Estimates for ideal, clean interfaces

[surrogate r2SCAN+rVV10] P63/mmc Cd(10-10) on P-6m2 ZrTe(10-10): work per unit area to separate the interface into two free surfaces = 0.61 J/m2
[surrogate r2SCAN+rVV10] HfO₂ (110) [Fm-3m]/HfGeO₄ (103) [I4₁/a]: work per unit area to separate the interface into two free surfaces = 2.17 J/m2
[surrogate r2SCAN+rVV10] Pnma SnS(100) on Fm-3m MgO(100): work per unit area to separate the interface into two free surfaces = 0.38 J/m2
[surrogate r2SCAN+rVV10] InTe (110) [Fm-3m]/CoSi₂ (110) [Fm-3m]: work per unit area to separate the interface into two free surfaces = 1.42 J/m2
[surrogate r2SCAN+rVV10] PbS (100) [Fm-3m]/PtP₂ (100) [Pa-3]: work per unit area to separate the interface into two free surfaces = 1.25 J/m2
[surrogate r2SCAN+rVV10] Pm-3m ScRh3(100) on Fm-3m Xe(100) (remark: this method failed a lab check: work of separation): work per unit area to separate the interface into two free surfaces = 0.31 J/m2
[surrogate r2SCAN+rVV10] Cu₂ZnSnS₄ (100) [I-4]/NiSi₃P₄ (100) [I-42m]: work per unit area to separate the interface into two free surfaces = 2.33 J/m2
[surrogate r2SCAN+rVV10] MoB (001) [I4₁/amd]/ZrGe₂ (021) [Cmcm]: work per unit area to separate the interface into two free surfaces = 2.48 J/m2
[surrogate r2SCAN+rVV10] FePt (100) [P4/mmm]/Sn (110) [I4₁/amd]: work per unit area to separate the interface into two free surfaces = 2.88 J/m2
[surrogate r2SCAN+rVV10] YSi₂ (001) [I4₁/amd]/FeAl₃Si₂ (001) [Pbcn]: work per unit area to separate the interface into two free surfaces = 2.39 J/m2
[surrogate r2SCAN+rVV10] Pt₂Si (101) [I4/mmm]/TaNi₃ (010) [Pmmn]: work per unit area to separate the interface into two free surfaces = 3.87 J/m2
[surrogate r2SCAN+rVV10] P4/mmm FePt(001) on P4/nmm WO3(001) (remark: this method failed a lab check: work of separation): work per unit area to separate the interface into two free surfaces = 1.46 J/m2
[surrogate r2SCAN+rVV10] Pm-3m TiTc(111) on P42/mnm MoO2(101): work per unit area to separate the interface into two free surfaces = 4.08 J/m2
[surrogate r2SCAN+rVV10] LaOF (101) [P4/nmm]/PbClF (001) [P4/nmm]: work per unit area to separate the interface into two free surfaces = 0.37 J/m2
[surrogate r2SCAN+rVV10] CaSnO₃ (01-12) [R-3]/BaSiO₃ (001) [P2₁2₁2₁]: work per unit area to separate the interface into two free surfaces = 1.03 J/m2
[surrogate r2SCAN+rVV10] CuAl (11-2) [C2/m]/NdAlO₃ (10-14) [R-3c] (remark: this method failed a lab check: work of separation): work per unit area to separate the interface into two free surfaces = 1.42 J/m2
[surrogate r2SCAN+rVV10] F-43m ZnTe(100) on I4/mmm Ba3In2O6(001): work per unit area to separate the interface into two free surfaces = 0.91 J/m2
[surrogate r2SCAN+rVV10] Ni₃Ge (100) [Pm-3m]/ZrC (100) [Fm-3m]: work per unit area to separate the interface into two free surfaces = 3.67 J/m2
[surrogate r2SCAN+rVV10] P-3m1 Ti2O(0001) on I41/amd YPO4(110) (remark: this method failed a lab check: work of separation): work per unit area to separate the interface into two free surfaces = 2.05 J/m2
[surrogate r2SCAN+rVV10] Nb (110) [Im-3m]/BaSrTi₂O₆ (110) [I4mm] [perovskite (100)] (remark: this method failed a lab check: work of separation): work per unit area to separate the interface into two free surfaces = 3.04 J/m2
[surrogate r2SCAN+rVV10] Sr₂Nb₅O₉ (001) [P4/mmm]/BiInO₃ (110) [Pna2₁] (remark: this method failed a lab check: work of separation): work per unit area to separate the interface into two free surfaces = 1.16 J/m2
[surrogate r2SCAN+rVV10] IrSi (011) [Pnma]/Pd (111) [Fm-3m]: work per unit area to separate the interface into two free surfaces = 3.7 J/m2
[surrogate r2SCAN+rVV10] SrSb₂O₆ (10-12) [P-31m]/Bi₂O₂S (021) [Pnnm]: work per unit area to separate the interface into two free surfaces = 0.76 J/m2
[surrogate r2SCAN+rVV10] Pt₃Ge (112) [I4/mcm]/ScGe₂ (010) [Cmcm]: work per unit area to separate the interface into two free surfaces = 3.35 J/m2